A machine-learned model estimated all of the following values to approximate the stated functional; they are not calculations or measurements. Some random noise has been added.

For the nearest-neighbour pair of one Y atom in place of a host Ge atom and a single Cu interstitial in germanium, the surrogate HSE06 pair binding energy (energy of the isolated neutral defects minus that of the neutral pair) is 2.72 eV.
Surrogate HSE06 | one Fe atom in place of a host Ge atom immediately neighbouring an extra Mo atom between lattice sites in germanium | complex binding energy (sum of the two neutral formation energies minus that of the neutral pair) | 2.4 eV
Question: For a defect pair in SiGe with the Ba_Ge substitutional defect next to an interstitial Ta atom, what is the neutral complex binding energy in surrogate HSE06? Answer: about 2.6 eV.
The predicted trapping energy (energy released when the neutral cluster binds one more neutral interstitial) for the complex formed when one Ni atom in an interstitial position joins the S4V cluster in Si (Fd-3m), using surrogate HSE06, is 0.6 eV.
Question: For the B2V cluster in Si after capturing the Mo interstitial, what is the trapping energy (energy released when the neutral cluster binds one more neutral interstitial) in surrogate HSE06? Answer: 3.8 eV.
For the neutral binding energy (referenced to the two isolated neutral defects, positive if pairing is favoured) of a single Mn interstitial and interstitial Co in adjacent positions in the silicon lattice, surrogate HSE06 yields about 1.7 eV.
We report the surrogate HSE06 association energy (energy released on pairing, with all species neutral) for the first-neighbour pair formed by Na occupying one Ge site and the Mg_Ge substitutional defect in SiGe as 1.2 eV.
With the surrogate HSE06 functional, the total binding energy for a vacancy with one Zn and two Mg on neighbouring lattice sites in Ge (Fd-3m) (remark: all defects neutral) works out to 3.6 eV.
What does surrogate HSE06 give for the interstitial binding energy (relative to the existing neutral cluster and a distant neutral interstitial, positive if bound) of one Pd atom in an interstitial position added to the Al2V complex in Ge (Fd-3m)? 3.47 eV.
What does surrogate HSE06 give for the pair binding strength (energy by which the neutral pair lies below its separate neutral constituents) of B at an interstitial site paired with an interstitial Zr atom at nearest-neighbour distance in SiGe (F-43m)? 1.7 eV.
Result for a pair of adjacent defects in Si comprising a substitutional Ag atom and Na on the Si sublattice, surrogate HSE06 level, neutral complex binding energy: 1.8 eV.
The binding energy (cost of moving the two defects far apart, all species neutral) that surrogate HSE06 assigns to the first-neighbour pair formed by Sc substituting for Si and Co occupying one Si site in SiGe is about 0.8 eV.
Here the pair stabilization energy (energy saved by combining two neutral defects into a neutral complex) for the 1NN complex of the N-on-Ge substitution with one Au atom in place of a host Ge atom in SiGe, ordered as zinc blende (the real alloy is random) is given by surrogate HSE06 as 1.1 eV.
For a system consisting of interstitial Cr and one Ti atom in place of a host Ge atom on neighbouring sites in germanium (remark: all defects neutral), the surrogate HSE06 defect-pair binding energy is about 2.1 eV.
Going by surrogate HSE06, the interstitial trapping energy (energy before capture minus energy after, neutral charge states throughout) for silicon containing Nb at an interstitial site attached to a vacancy with three As on neighbouring lattice sites should be about 2.2 eV.
The surrogate HSE06 value of the binding energy (neutral pair relative to its separate neutral parts, positive if bound) for the Li-on-Si substitution and a single Nb interstitial in adjacent positions in the SiGe, ordered as zinc blende (the real alloy is random) lattice is about 2.1 eV.
Within surrogate HSE06, the attachment energy (one extra neutral interstitial joining a neutral cluster, positive if bound) for one Mn atom in an interstitial position held at the dopant-decorated vacancy S3V in Si (Fd-3m) comes to 1.6 eV.
